Approximate values: calculated results with some random noise added.

The approximate r2SCAN prediction for the E<sub>seg</sub> (from bulk Si) of substitutional Zn on Ge or Si sites at the Si<sub>0.75</sub>Ge<sub>0.25</sub>/Si(110) interface (incorporated dose: 0.6x10^14 at/cm2) (remark: the alloy is an ordered stand-in) is about -0.21 eV.
The approximate r²SCAN with HSE06 band edges electron injection barrier for the interface between CoSi<sub>2</sub> and Si(001), with interfacial Ca (remark: this method failed its lab check) is about 0.1 eV.
Estimated 3D migration barrier for Si migration by the interstitial mechanism in BN (F-43m, zinc-blende, charge 0) (remark: At the highest saddle the closed shell isn't the lowest electronic state) (approximate r2SCAN): 5.69 eV.
Modelling the interface of In<sub>x</sub>Ga<sub>1−x</sub>As (x = 0.6875) with InAs<sub>1−x</sub>P<sub>x</sub> (x = 0.3125) (substrate: InP(001)) with approximate HSE06+SOC, one finds that the conduction band offset ΔE<sub>c</sub> (positive if lower in In<sub>0.6875</sub>Ga<sub>0.3125</sub>As) is about 0.10 eV.
Note on In0.9375Ga0.0625As0.6875P0.3125/InAs0.5P0.5 on GaSb(001): valence band offset ΔE<sub>v</sub> (positive if lower in InAs<sub>0.5</sub>P<sub>0.5</sub>) with approximate HSE06+SOC is about 0.10 eV.
Note that the approximate r²SCAN+rVV10 reversible work per unit area to separate the interface into two free surfaces for a Ga(010) coating on Al-terminated AlB<sub>2</sub>(0001) is about 1.85 J m⁻².
The approximate r²SCAN+rVV10 value of the work of adhesion W<sub>adh</sub> for rigid separation for a TiN(110) contact to 1L TiS<sub>3</sub> (remark: the sheet didn't stay whole) is about 2.5 J m⁻².
Estimated site energy inside Si<sub>0.75</sub>Ge<sub>0.25</sub> with respect to that inside Si for substitutional Te on Ge or Si sites at the Si<sub>0.75</sub>Ge<sub>0.25</sub>/Si(110) interface (incorporated dose: 1.19x10^14 at/cm2) (remark: the alloy is an ordered stand-in) (approximate r2SCAN): about 0.0 eV.
Estimated valence band offset ΔE<sub>v</sub> (positive if lower in LaOI) for a vertical LaOI/WTeS heterostructure of monolayers (remark: this method failed a lab check: barrier for holes) (approximate r²SCAN+rVV10 with HSE06 band edges): 1.35 eV.
The ΔE<sub>seg</sub> (In<sub>0.25</sub>Ga<sub>0.75</sub>As bulk → interface) that approximate HSE06 assigns to In<sub>0.25</sub>Ga<sub>0.75</sub>As on (001) GaAs with S substitution for As at the interface (incorporated dose: 1.56x10^14 at/cm2) is about 0.1 eV.
The valence band offset ΔE<sub>v</sub> (positive if lower in ZrO<sub>2</sub>) obtained with approximate r²SCAN+rVV10 with HSE06 band edges for a cubic GeTe(110)/ferroelectric orthorhombic ZrO<sub>2</sub>(110) heterostructure is about 3.70 eV.
For In0.0625Al0.875Ga0.0625As/In0.3125Ga0.6875As0.125P0.8125Sb0.0625 on GaAs(110), approximate HSE06+SOC gives the conduction band offset ΔE<sub>c</sub> (positive if lower in In<sub>0.0625</sub>Al<sub>0.875</sub>Ga<sub>0.0625</sub>As) as -0.33 eV.
With exchange and correlation described by approximate r²SCAN (Ansatz, on VASP's structure), the ΔE<sub>seg</sub> (bulk reference) for B for Si in plane 3 (site 1, with 1 Ge and 3 Si as neighbours) at a contact of amorphous Ti0.50(Si,Ge)0.50 on Si0.5Ge0.5, sample 13 is -0.1 eV.
For a BaTe<sub>3</sub>(001)/InGaAs<sub>2</sub>(001) [zincblende (100)] heterostructure, the conduction band offset ΔE<sub>c</sub> (positive if lower in InGaAs<sub>2</sub>) at the approximate r²SCAN+rVV10 with HSE06 band edges level of theory is 1.03 eV.
If you need the trap depth E<sub>c</sub> − E<sub>t</sub> (+/0) for Si<sub>Al</sub>-Mg<sub>Al</sub> in θ-Al<sub>2</sub>O<sub>3</sub>, approximate HSE06 gives 6.3 eV.
